ML-r2SCAN+rVV10 predicts that Co-ended cobalt monosilicide (111) with an osmium (0001) overlayer (remark: this method failed a lab check) has a work of separation of 4.2 J/m².
ML-r2SCAN+rVV10 gives vanadium nitride (110) with an iridium (111) overlayer (remark: this method failed a lab check) a work of separation of 4.0 J/m².
ML-r2SCAN+rVV10 predicts that β-silicon nitride-type silicon nitride (10−10) with an iridium (111) overlayer (remark: this method failed a lab check) has a work of separation of 2.4 J/m².
ML-r2SCAN+rVV10 predicts that ditantalum boride (101) with a nickel (111) overlayer (remark: this method failed a lab check) has a work of separation of 4.8 J/m².
ML-r2SCAN+rVV10 predicts that tantalum pentoxide (100) with a titanium nitride (001) overlayer (remark: this method failed a lab check) has a work of separation of 1.1 J/m².
ML-r2SCAN+rVV10 gives diniobium carbide (01−11) with a titanium aluminide (101) overlayer (remark: this method failed a lab check) a work of separation of 3.7 J/m².
ML-r2SCAN+rVV10 predicts that tantalum monoboride (111) with a cobalt (0001) overlayer (remark: this method failed a lab check) has a work of separation of 4.7 J/m².
ML-r2SCAN+rVV10 predicts that zirconium silicate (101) with a cadmium (0001) overlayer (remark: this method failed a lab check) has a work of separation of 0.8 J/m².
ML-r2SCAN+rVV10 gives Ni(111) on NiGe(011) (MnP structure) (remark: this method failed a lab check) a work of separation of 3.0 J/m².
ML-r2SCAN+rVV10 gives Pb(111) on C(110) (diamond structure) (remark: this method failed a lab check) a work of separation of 2.0 J/m².
ML-r2SCAN+rVV10 predicts that baddeleyite-type hafnium oxide (111) with a cobalt (0001) overlayer (remark: this method failed a lab check) has a work of separation of 1.4 J/m².
ML-r2SCAN+rVV10 gives Ru(0001) on CoSi2(110) (fluorite structure) (remark: this method failed a lab check) a work of separation of 4.8 J/m².